Neural-network predictions.

At the ML-r2SCAN+rVV10 level, Ge2H5Cd2F5O8S2 (P-1) shows an effective mass of a hole (m*_h) of 7.0 mₑ.

At the ML-r²SCAN level, trigonal Na3Cr2H9 (#164) shows an effective mass of a hole (m*_h) of 34 mₑ.

According to ML-r²SCAN, orthorhombic Sr2BN2Cl (#62) has an effective mass of a hole (m*_h) of 3.03 mₑ.

According to ML-r2SCAN+rVV10, monoclinic B34H28Se4 (#12) has an effective mass of a hole (m*_h) of 5.2 mₑ.

According to ML-r²SCAN, monoclinic AgBN2H6 (#14) has an effective mass of a hole (m*_h) of 1.64 mₑ.

According to ML-r²SCAN, monoclinic ZnTiAs2O6 (#6) has an effective mass of a hole (m*_h) of 2.71 mₑ.

At the ML-HSE06 with spin-orbit coupling where it matters, averaged at 300 K, over all directions level, Na3TaS4 (P-421c) shows an average hole effective mass (HSE06) of 1.82 mₑ.

At the ML-r²SCAN level, monoclinic KTlI2H4S2O6 (#4) shows an effective mass of a hole (m*_h) of 2.32 mₑ.

According to ML-r2SCAN+U, monoclinic NaY2Ni2AgF12 (#8) has an effective mass of a hole (m*_h) of 20.5 mₑ.

At the ML-r2SCAN+rVV10 level, Ni2Cd2MnO5 (I-4m2) shows an effective mass of a hole (m*_h) of 2.10 mₑ.

At the ML-r2SCAN+rVV10 level, tetragonal Al6SbC3F11 (#139) shows an effective mass of a hole (m*_h) of 1.97 mₑ.

According to ML-r2SCAN+rVV10, trigonal KSrScBr6 (#163) has an effective mass of a hole (m*_h) of 5.6 mₑ.

At the ML-r2SCAN+U level, LiCsPdF6 (P-1) shows an effective mass of a hole (m*_h) of 12.1 mₑ.

According to ML-r2SCAN+U+rVV10, LiW6CCl18 (P1) has an effective mass of a hole (m*_h) of 15.1 mₑ.

At the ML-r2SCAN, averaged at 300 K, over all directions level, triclinic Sr2PaAlNi16O22 (#2) shows a mean hole effective mass m_h* of 3.6 mₑ.

At the ML-r²SCAN level, orthorhombic niobium oxide phosphate (#62) shows an effective mass of a hole (m*_h) of 2.57 mₑ.

According to ML-r2SCAN+U+rVV10, trigonal KTlNpCl6 (#163) has an effective mass of a hole (m*_h) of 8.0 mₑ.

At the ML-r2SCAN+rVV10 level, C12H11Br2PO2 (P-1) shows an effective mass of a hole (m*_h) of 8.8 mₑ.

According to ML-r2SCAN+rVV10, monoclinic BaLaAuTe3 (#11) has an effective mass of a hole (m*_h) of 0.62 mₑ.

According to ML-r2SCAN+rVV10, triclinic Rb4Sb3PBr24 (#2) has an effective mass of a hole (m*_h) of 4.7 mₑ.

At the ML-r²SCAN level, tetragonal Ba5Y8Sr4O21 (#87) shows an effective mass of a hole (m*_h) of 2.40 mₑ.

According to ML-r2SCAN+rVV10, triclinic ZnH20C14Br3Cl (#2) has an effective mass of a hole (m*_h) of 5.6 mₑ.

According to ML-r2SCAN+U, MgTi3O(NO4)3 (P21) has an effective mass of a hole (m*_h) of 13.2 mₑ.

According to ML-r2SCAN+U, trigonal V2MoF12 (#164) has an effective mass of a hole (m*_h) of 16.8 mₑ.

According to ML-r2SCAN+rVV10, monoclinic C3H8ClNO4 (#14) has an effective mass of a hole (m*_h) of 11.1 mₑ.

At the ML-r²SCAN level, orthorhombic La2SbSe5Br (#62) shows an effective mass of a hole (m*_h) of 1.02 mₑ.

At the ML-r2SCAN+rVV10 level, orthorhombic Ba3Hf2Se7 (#65) shows an effective mass of a hole (m*_h) of 1.02 mₑ.

According to ML-r2SCAN+rVV10, triclinic C8H10N4O5 (#2) has an effective mass of a hole (m*_h) of 9.7 mₑ.

At the ML-r²SCAN level, orthorhombic Li2TaBiSb4O14 (#72) shows an effective mass of a hole (m*_h) of 2.87 mₑ.

According to ML-r²SCAN, monoclinic Ba6Gd2W3O18 (#6) has an effective mass of a hole (m*_h) of 5.8 mₑ.

At the ML-r2SCAN+rVV10 level, orthorhombic Rb6La3Np3Ga6S20 (#36) shows an effective mass of a hole (m*_h) of 9.6 mₑ.

According to ML-r2SCAN+U, monoclinic MnV2O7 (#4) has an effective mass of a hole (m*_h) of 9.9 mₑ.